Estimates, from a fitted model

# ML-estimated thermal conductivity κ [W/(m K)]
FeSF is 4.5
Nd3Al5O12 is 8
Zr6Sb2Ru is 11
FeSbSe is 5.9
LaMnSeS is 1.9
Cu3TaS3.89Se0.11 is 3.4
Sr10Zr3W2O22 is 1.7
Eu3Tb5O12 is 3.6